Surrogate-model predictions for real and hypothetical materials (not simulated directly):

Crystal, Symmetry, Theory, "E_onset (direct absorption, α = 10/μm) [eV]"
Zn₃Be₂CaS₆, "P4̄m2, no. 115", ML-r2SCAN shifted to the HSE06 gap, 4.8
K4NiP2S8, P-1, ML-r2SCAN+rVV10 shifted to the HSE06 gap, 4.2
Pb₃SnCo₂S₆O₂₄, "C2/m, no. 12", ML-r2SCAN shifted to the HSE06 gap, 6.1
PuPbLi₂Cl₈, "P1̄, no. 2", ML-r2SCAN+rVV10 shifted to the HSE06 gap, 3.2